Compound, Functional, Remark, Unrelaxed work of separation [J/m²]
amorphous SiO₂ covered by Sc₃Pd, ML-r2SCAN meta-GGA, a learned potential made the glass, 3.39
amorphous Al₂O₃ covered by crystalline Mo₃Ta, ML-r2SCAN meta-GGA, a learned potential made the glass, 2.44
Zr3W on amorphous ZrO2 with 2 O/nm² between them, ML-r2SCAN meta-GGA, a learned potential made the glass, 4.03
crystalline W3ZrC4 on amorphous HfSiO4, ML-r2SCAN meta-GGA, a learned potential made the glass, 1.14
amorphous HfO₂ covered by CrSr, ML-r2SCAN meta-GGA, a learned potential made the glass, 2.62
"amorphous ZrO₂ covered by crystalline Zr₃TaC₄, interfacial oxygen 4.5 nm⁻²", ML-r2SCAN meta-GGA, a learned potential made the glass, 3.82
amorphous Al₂O₃ covered by crystalline Tc₃MgN₄, ML-r2SCAN meta-GGA, a learned potential made the glass, 1.63
Fe3Zr on amorphous HfO2, ML-r2SCAN meta-GGA, a learned potential made the glass, 3.17
amorphous SiO₂ covered by Y₃Ti, ML-r2SCAN meta-GGA, a learned potential made the glass, 3.59
amorphous HfO₂ covered by SbSi₃, ML-r2SCAN meta-GGA, a learned potential made the glass, 1.38
crystalline MoNb on amorphous Al2O3 with 4.5 O/nm² between them, ML-r2SCAN meta-GGA, a learned potential made the glass, 2.03
amorphous ZrO₂ covered by crystalline W₃Nb, ML-r2SCAN meta-GGA, a learned potential made the glass, 3.30
amorphous ZrO₂ covered by Mn₃In, ML-r2SCAN meta-GGA, a learned potential made the glass, 0.81
amorphous SiO₂ covered by NiRh, ML-r2SCAN meta-GGA, a learned potential made the glass, 0.75
amorphous SiO₂ covered by V₃Ir, ML-r2SCAN meta-GGA, a learned potential made the glass, 1.99
amorphous HfO₂ covered by BeIn, ML-r2SCAN meta-GGA, a learned potential made the glass, 1.96